formula & method & result \\
\hline
rhombohedral MoS$_{2}$ (0001)/tetragonal Sr$_{3}$SiO$_{5}$ (101) & ML-r2SCAN+rVV10 with HSE06 band edges & valence band discontinuity ΔE$_{v}$ (positive if higher in MoS$_{2}$) 0.7 eV \\
Fm-3m KBr(100) on R-3 MgTiO3(01-12), fit 2 & ML-r2SCAN+rVV10 with HSE06 band edges & valence band discontinuity ΔE$_{v}$ (positive if higher in KBr) 0.2 eV \\